Estimated by a model fitted to DFT

Crystal; Symmetry; System; Functional; Result
4H-carborundum; -; C_Si–W_C; ML-predicted HSE06 hybrid DFT; pairing energy (C_Si^0 + W_C^0 -> (C_Si-W_C)^0, isolated defects minus complex) 2.22 eV
baddeleyite-type hafnium dioxide; -; N_i–Na_i; ML-HSE06 hybrid DFT; pairing energy (neutral pair from neutral constituents, isolated defects minus complex) 3.52 eV
wurtzite GaN; P63mc; interstitial F next to interstitial N; surrogate HSE06 hybrid DFT; pairing energy (F_i^- + N_i^0 -> (F_i-N_i)^-, isolated defects minus complex) 0.58 eV